These calculated values have been blurred a little, so none is exact

According to approximate HSE06, a nearest-neighbor Li_i–Ti_Hf pair in monoclinic HfO2 has a binding energy (positive if they attract) (between neutral defects) of 1.81 eV.